Estimated by a model fitted to DFT

{"compound": "Rb2Se(110)/BaZrO3(110) junction", "method": "estimated r2SCAN+rVV10", "work of separation per unit area [J m-2]": 0.81}
{"compound": "P63/mcm Zr5Al3C(10-10) on F-43m AlAs(110)", "method": "estimated r2SCAN+rVV10", "remark": "this method failed a lab check: work of separation", "work of separation per unit area [J m-2]": 1.91}